ML-HSE06 hybrid DFT predicts that the Zr_Y defect in F10KY3 (Fm-3m) (remark: further charges may be stable) has a transition level above valence band (+1/0) of 7.43 eV.
ML-r2SCAN meta-GGA gives a-(Ga2O3)0.88(Ta2O5)0.09(Y2O3)0.03 (remark: a learned potential made the glass) a predicted gap with tail states of 3.37 eV.
ML-HSE06 + spin-orbit coupling predicts that the junction between InAs and In0.1875Al0.8125P0.625Sb0.375, strained to GaAs (001) (remark: this method failed a lab check) has a hole barrier from the first layer into the second of 0.25 eV.
ML-r2SCAN meta-GGA gives AlHf2Ta (Cmmm) a predicted band gap of 0.00 eV.
an ML model of a dielectric-dependent hybrid + spin-orbit coupling predicts that the junction between Ba0.5Pb0.5TiO3 and KTa0.5Nb0.5O3, strained to BaSnO3 (001) (remark: this method failed a lab check) has an electron barrier from the first layer into the second of -0.05 eV.
ML-r2SCAN+rVV10 gives HoSbSc (I4/mmm) a bulk modulus of 75 GPa.
ML-r2SCAN meta-GGA gives a Se4V5(001) slab (C2/m) a work function of 4.05 eV.
ML-r2SCAN+rVV10 predicts that a Bi2Co2ScTa(001) slab (I-42d) has an ionization energy of 3.66 eV.